Surrogate-model predictions

compound & symmetry & case & method & result \\
\hline
zinc-blende ZnSe & - & As in interstitial configuration in the +3 charge state & ML-predicted HSE06 & hopping barrier for long-range diffusion 1.39 eV \\
HfSiO4 & I41/amd & Te(i) in charge state +2, zircon-type & estimated r2SCAN & migration barrier 0.94 eV \\
rutile germanium dioxide & - & vanadium interstitial migration, q=0 & estimated DFT (r2SCAN) & migration barrier 0.76 eV \\
bulk 2H-WSe2 & - & +1 state of the interstitial F atom & estimated HSE06 & kinetic barrier to long-range diffusion 1.73 eV \\
rock-salt TiN & - & Ag on N moving with a neighbouring V_N & estimated r2SCAN & activation energy for migration 3.46 eV \\
bixbyite Sc2O3 & - & mobile interstitial Hf carrying total charge +4 & ML-r2SCAN & hopping barrier for long-range diffusion 2.17 eV \\
GaP & - & +1 state of the interstitial N atom, zinc-blende & ML-estimated r2SCAN & long-range migration barrier 1.38 eV \\
CaF2 & Fm-3m & Cr migration by the interstitial mechanism, fluorite-type, charge 0 & ML-r2SCAN & migration barrier 0.92 eV \\
ZrO2 & - & Cu_int in the 0 charge state, tetragonal & surrogate HSE06 & migration barrier 1.47 eV \\
zinc-blende AlAs & - & -1 state of Au interstitial & ML-r2SCAN & rate-limiting migration barrier 0.72 eV \\
Au & Fm-3m & Be on the Au site paired with a Au vacancy, fcc & ML-predicted r2SCAN & long-range migration barrier 0.29 eV \\
MoS2 & P63/mmc & migration of interstitial tungsten, bulk 2H, charge +1 & ML-r2SCAN & hopping barrier for long-range diffusion 1.3 eV \\